| crystal | symmetry | case | method | remark | result |
|---|---|---|---|---|---|
| Rb₂LiY₃F₁₂ | R3̄m, no. 166 | - | ML-DFT-r2SCAN | - | m_h 14.4 mₑ |
| Fe in Al at 550 K | - | - | ML-DFT-r2SCAN | - | free energy change per solute atom on segregation from the bulk to grain boundaries -0.35 eV |
| YRuO₃ | Pnma, no. 62 | - | ML-DFT-r2SCAN | - | static relative permittivity 19.6 |
| Hf₃Sr–a-Al₂O₃ interface, with 7 O/nm² at the interface | - | - | ML-DFT-r2SCAN | a learned potential made the glass | unrelaxed work of separation 2.34 J m-2 |
| As₁₄Ga₅₃Sb₁₃Se₂₀ glass | - | - | ML-r2SCAN+D3 | a learned potential made the glass | predicted E_gap (excl. tail states) 1.50 eV |
| SnGa₄O₇ | Pmn2₁, no. 31 | Cl_{O} defect, in the growth limit that most favours this defect | ML-r2SCAN with HSE06 band edges | further charges may be stable | E_form (E_F at midgap) 0.47 eV |
| CdS₀.₄₃₇₅Se₀.₅₆₂₅/In₀.₁₈₇₅Al₀.₈₁₂₅As₀.₆₈₇₅Sb₀.₃₁₂₅ heterojunction on a (001) GaSb substrate | - | - | ML-HSE06 + SOC | this method failed a lab check | valence band step from the second layer to the first layer -1.08 eV |
| Ba₃Sn₂ | P4₃2₁2, no. 96 | calculated at 300 K | ML-DFT-r2SCAN | - | κ_lat without phonon-isotope scattering 0.74 W/mK |